Note: every value here is a machine-learned estimate of the named method's result; none was calculated or measured. Some random noise has been added.

For the Na_i defect at the interface of germanium (111) with an overlayer of gold (remark: an idealized interface), ML-DFT-r2SCAN gives the minimum segregation energy (interface minus semiconductor interior, at the most favourable site) as about -0.24 eV.
The solute segregation energy (energy with the dopant at its preferred interface site less that with it in the semiconductor) obtained with ML-DFT-r2SCAN for gadolinium monosilicide on germanium (110) with sulfur on a host lattice site at the interface (remark: an idealized interface) is -4.87 eV.
In the ML-DFT-HSE06 description of the Cd–Mn complex ($\mathrm{Cd_{Si}}$–$\mathrm{Mn_{i}}$) in elemental silicon-I, the pair binding energy for neutral pair from neutral constituents (positive if bound) is 1.6 eV.
The ML-r²SCAN+rVV10 prediction for the work of separation after relaxation of the interface between nickel (111) and tantalum nitride (001) (rock salt structure) containing 4.2 atoms/nm² of nitrogen (remark: this method has passed no lab check, and failed one on pairs that react) is 3.6 J m⁻².
For reference, the ML-DFT-HSE06 incremental binding energy (separate cluster and interstitial minus the combined complex, all neutral) for the vacancy-dopant cluster N2V in elemental silicon (Si) after capturing the iron interstitial is about 1.2 eV.
Estimated segregation energy (negative when the best interface site is more stable than a site inside the semiconductor) for the yttrium dihydride/silicon (001) interface with tellurium at a site normally held by Si (remark: an idealized interface) (ML-DFT-r2SCAN): about -2.5 eV.
The predicted E_bind for neutral defects (positive if bound) for the Ru(B)-Pd(i) associate in zinc-blende BAs, using ML-DFT-HSE06, is 1.9 eV.
For reference, the ML-DFT-HSE06 binding energy (positive if they attract) (between neutral defects) for Pd on In's site next to interstitial Ta in zinc-blende InP (F-43m) is 2.1 eV.
The value we adopt for the ML-r²SCAN+rVV10 film-substrate work of separation (including relaxation, with the impurity remaining on the surface where it is more stable) of WC-terminated ditungsten carbide (110) (ζ-Fe2N type) coated with ruthenium aluminide (110), with nitrogen impurities at 1.1e15 cm⁻² at the boundary (remark: this method has passed no lab check, and failed one on pairs that react) is about 2.5 J m⁻².
For copper (111) on TiSi-terminated pentatitanium trisilicide (10-11) (Mn5Si3 type) with a sheet density of 7.4e14 hydrogen atoms per cm² where the two meet (remark: this method has passed no lab check, and failed one on pairs that react), the ML-r²SCAN+rVV10 work of separation (relaxed, with the impurity staying on whichever surface gives the lower energy) is about 2.5 J m⁻².
The ML-DFT-r2SCAN result for the relaxed separation energy per unit area of a layer of rhodium (111) on a substrate of lanthanum scandate (001) (orthorhombic perovskite type) with 7.5 atoms/nm² of fluorine sandwiched between them (remark: not checked against measurements) is about 1.86 J m⁻².
